Machine-learning estimates, not calculations

formula  theory  remark  result
hexagonal Nb3S4(11-20)/tetragonal In(001) interface  ML-predicted r²SCAN+rVV10  -  work of separation (WoS) 0.87 J/m²
cubic NbC(100)/trigonal BaMg2As2(10-11) interface  ML-predicted r²SCAN+rVV10  this method failed a lab check: work of separation  work of separation (WoS) 0.72 J/m²
Hf(0001) in contact with WSi-ended W5Si3(110)  ML-predicted r²SCAN+rVV10  this method has passed no lab check, and failed one on pairs that react  interfacial cleavage energy 4.4 J/m²
cubic ScB12(111)/tetragonal CoGa3(111) interface  ML-predicted r²SCAN+rVV10  -  work of separation (WoS) 2.98 J/m²
cubic PdCu3(100)/cubic PbSe(110) interface  ML-predicted r²SCAN+rVV10  this method failed a lab check: work of separation  work of separation (WoS) 1.54 J/m²
Mg(0001) in contact with O-ended PdCoO2(0001)  ML-predicted r²SCAN+rVV10  this method has passed no lab check, and failed one on pairs that react  interfacial cleavage energy 4.76 J/m²
hexagonal WC(10-10)/trigonal ZrTe2(0001) interface  ML-predicted r²SCAN+rVV10  -  work of separation (WoS) 0.46 J/m²
cubic PdCu3(110)/cubic LaNi2(110) interface  ML-predicted r²SCAN+rVV10  -  work of separation (WoS) 3.75 J/m²